Estimates, from a fitted model

Table. ML-estimated band gap energy [electron volts].
cesium vanadium silver oxide (Cs2VAgO4), 2.86
potassium manganese aluminum selenide (KMnAlSe3), 2.63
Ba2OSe (#129), 3.20
terbium ytterbium selenide (Tb3YbSe6), 1.19
F2H6O3Zn, 6.74
BaGaPr0.06Al0.94S4, 4.13
CaS7Sb4, 1.46
Br3H3Rb2Sn, 3.74